This document contains no calculations or measurements, only machine-learned estimates of what each named method would give. Some random noise has been added.

When the Pt/Si(001) heterointerface hosting interstitial Na (remark: an idealized interface) is treated with estimated r2SCAN, the segregation energy per dopant atom is about -1.34 eV.
The estimated r2SCAN functional places the segregation energy per atom (most stable interface position minus a position inside the semiconductor) for the PdSn (relaxed from COD 9008938)/Si(111) interface with a single Na interstitial (remark: an idealized interface) at -2.5 eV.
Estimated r2SCAN dopant segregation energy for an extra F atom between lattice sites at the interface of SiGe(001) with an overlayer of Sr5Ge3 (remark: an idealized interface): about -3.0 eV.
Turning to Be on a host lattice site at the buried interface of amorphous Y0.8Ta0.2O1.7-covered SiGe3(001) (remark: an idealized interface; a learned potential made the glass), the estimated r2SCAN best-site segregation energy (interface minus semiconductor interior) amounts to -0.42 eV.
The table lists the estimated r2SCAN bulk-to-interface transfer energy (dopant energy at the best interface site minus that in the semiconductor) for the Bi-on-Si substitution at the boundary between Si(111) and a film of K (remark: an idealized interface) as -2.1 eV.
In the case of an interface between IrSi and Si(110) containing a single W interstitial (remark: an idealized interface), the best-site segregation energy (interface minus semiconductor interior) from estimated r2SCAN is -1.7 eV.
For the dopant segregation energy for an extra Ni atom between lattice sites where RhGe meets Si(001) (remark: an idealized interface), the estimated r2SCAN value is -1.4 eV.
If you need the segregation energy (best interface site versus semiconductor bulk, negative values favour pile-up) for the Y/Si(111) heterointerface hosting a single S interstitial (remark: an idealized interface), estimated r2SCAN gives about -8.29 eV.
The estimated r2SCAN prediction for the interfacial segregation energy of the YZn3/Si(110) heterointerface hosting the Cu_i defect (remark: an idealized interface) is -1.63 eV.
The table lists the estimated r2SCAN dopant segregation energy (best interface site relative to the semiconductor interior, negative if the interface is preferred) for the W_i defect where YPt2 (relaxed from COD 2310882) meets Si(001) (remark: an idealized interface) as -1.7 eV.
Entry for C on a host lattice site at the interface of Sr (fcc) on Si(111) (remark: an idealized interface): estimated r2SCAN dopant segregation energy = -0.19 eV.
Note that the estimated r2SCAN interface segregation energy (lowest-energy interface site minus semiconductor bulk site) for a single Ta interstitial at an interface site in the Mo3Ge/SiGe(110) stack (remark: an idealized interface) is -3.1 eV.
With exchange and correlation described by estimated r2SCAN, the dopant segregation energy (positive if the dopant prefers the semiconductor interior to every interface site) for an extra Mn atom between lattice sites where amorphous Hf2La2O7 meets Si(001) (remark: an idealized interface; a learned potential made the glass) is about 0.50 eV.
The estimated r2SCAN result for the interface segregation energy of an interstitial Mo atom at the interface that Si(111) forms with ErBi (remark: an idealized interface) is -1.5 eV.
Checked the estimated r2SCAN dopant segregation energy (positive if the dopant prefers the semiconductor interior to every interface site) for the Sc interstitial at the interface of NbRh3 (relaxed from COD 1539040) on Si(001) (remark: an idealized interface) and got -3.1 eV.
The predicted interfacial segregation energy for Al on the Si sublattice where amorphous ZrO1.71N0.19 meets SiGe3(001) (remark: an idealized interface; a learned potential made the glass), using estimated r2SCAN, is -0.8 eV.
